Neither calculated nor measured, every value below is a machine-learned model's estimate of what the named method would find. Some random noise has been added.

Checked the estimated r2SCAN+rVV10 relaxed interfacial work of separation for Au(111) on Pt-ended PtCoO2(0001) (delafossite structure) with F at an areal density of 4.2 nm^-2 trapped beneath the film (remark: this method has passed no lab check, and failed one on pairs that react) and got 2.10 J/m2.
We report the estimated r2SCAN dopant segregation energy (positive if the dopant prefers the semiconductor interior to every interface site) for an extra Au atom between lattice sites located at the Ge(001)/amorphous PrYO3 boundary (remark: an idealized interface; a learned potential made the glass) as -2.22 eV.
Note on an extra Ru atom between lattice sites adjacent to Ru substituting for W in WS2 (P63/mmc): pair binding strength (energy by which the neutral pair lies below its separate neutral constituents) with estimated HSE06 is 1.4 eV.
In the estimated r2SCAN description of an extra vanadium atom between lattice sites at the plane of contact between WSi2 and Si(001) (remark: an idealized interface), the energy of segregation (dopant at the optimal interface site minus dopant in the semiconductor) is -2.47 eV.
In this work, the dopant segregation energy (positive if the dopant prefers the semiconductor interior to every interface site) for one Cu atom in an interstitial position sitting between the Mo3Si film and the Si(111) surface (remark: an idealized interface) at the estimated r2SCAN level is about -1.2 eV.
The short answer is that the estimated r2SCAN+rVV10 relaxed adhesion energy (work per area to split the interface, minimized over which surface keeps the impurity) for Os(0001) on β-gallia-type Ga2O3(100) with an amount of B equivalent to 0.81 ML between them (remark: this method failed a lab check: a work of adhesion's change between two substrates) is 2.0 J/m2.
If you need the relaxed adhesion energy (work per area to split the interface, minimized over which surface keeps the impurity) for In(101)/rock salt-type NaF(001) with O at 0.42 monolayer coverage between film and substrate (remark: not checked against measurements), estimated r2SCAN gives about 0.2 J/m².
Evaluating the relaxed work of separation (cost per unit area of detaching the film, with the impurity on the more favourable face) for the Mg(0001)/rock salt-type ZrC(001) interface after the addition of Ti at 1/2 monolayer coverage (remark: not checked against measurements) with estimated r2SCAN gives about 1.98 J/m2.
